triclinic Cu6SiTc3Ni5O16 (P-1); ML-r2SCAN+U; enthalpy of formation -1.28 eV/atom
orthorhombic PuMgCsSe3 (Cmcm); ML-DFT-HSE06; predicted band gap E_g 2.22 eV
monoclinic Sn3Au2Mg4 (C2/m); ML-DFT-r2SCAN; predicted band gap E_g 0.00 eV
Ag6Sb94 glass; ML-r2SCAN+rVV10 (remark: a learned potential made the glass); mass density (ρ) 6.31 g cm⁻³
Co18Se82 glass; ML-r2SCAN+rVV10 (remark: a learned potential made the glass); per-atom formation energy -0.12 eV/atom
trigonal MgSr2BaGe2O8(11-20) (P-3m1), from the bulk band edges; ML-DFT-HSE06; VBM depth below vacuum 7.48 eV
tetragonal MgLi4B2SiTe4Se4 (P-42m); ML-r2SCAN+rVV10; G 17.8 GPa
crystalline HfAlC2 on top of amorphous HfO2, with 2 O/nm² at the interface; ML-DFT-r2SCAN (remark: a learned potential made the glass; this method failed a lab check); effective gate work function φ_m,eff 3.56 eV